Within ML-DFT (r2SCAN), Sr₂LaInO₅ (#36) (remark: without LO-TO splitting) is found to have a highest zone-center phonon frequency of 579 cm⁻¹.
An iridium-for-zinc substitution in Ba₂ZnN₂ (#139) was studied in ML-hybrid DFT (HSE06) (remark: further charges may be stable), where its transition level above valence band (0/-1) equals 1.1 eV.
Within ML-r2SCAN+rVV10, HgSn(BO₃)₂ (#148) is found to have a predicted band gap of 2.4 eV.
Within ML-r2SCAN+rVV10 with HSE06 band edges, a CoF₂(100)/InGaP₂(100) [zincblende (110)] junction is found to have a valence offset (film less substrate) of -1.9 eV.
Y₂Al₁₂Fe₅Ni₅₆ (#12) was studied in ML-DFT (r2SCAN) (remark: without LO-TO splitting), where its highest zone-center phonon frequency equals 378 cm⁻¹.
Within ML-r2SCAN+rVV10, SnO₂–In₂O₃–HfO₂ glass (47.9 mol% SnO₂, 19.8 mol% In₂O₃, 32.3 mol% HfO₂) (remark: a learned potential made the glass) is found to have a formation energy of -2.3 eV/atom.
Within ML-r2SCAN+rVV10, MgPSe₃(0001)/MgAl₂C₂(0001) (remark: this method failed a lab check) is found to have a work of separation of 0.4 J/m².
FeAu₂ (#12) was studied in ML-DFT (r2SCAN), where its plasma frequency equals 5.6 eV.
Cs₂ErBiO₄ (#82) was studied in ML-PBE0, where its formation energy equals -2.0 eV per atom.
Within ML-r2SCAN+rVV10 with HSE06 band edges, a Ni(100) contact to ML ZrNCl (remark: this method failed a lab check) is found to have an electron barrier of 0.1 eV.
Sn in Ti at 550 K was studied in ML-DFT (r2SCAN), where its free energy of segregation to grain boundaries equals -0.2 eV.
Si₀.₉₅Ti₀.₀₅O₁.₆₁N₀.₂₆ glass was studied in an ML model of a learned potential, where its density equals 2.4 g/cm³.
Within ML-DFT (r2SCAN), Ta₂Co₂GaSb (#122) is found to have a mean electron effective mass of 1.1 electron masses.
Within ML-r2SCAN with hybrid band edges, amorphous P2O5 on 3C-SiC (remark: a learned potential made the glass; this method failed a lab check) is found to have an electron barrier of 3.8 eV.
the interface between Nb₃Ga and GaN(0001̄) was studied in ML-r2SCAN with HSE06 band edges (remark: this method failed a lab check), where its electron barrier equals 0.8 eV.
amorphous P54Al34Sr12 oxide was studied in ML-r2SCAN with HSE06's shift (remark: a learned potential made the glass; this method failed a lab check), where its predicted Tauc gap equals 7.2 eV.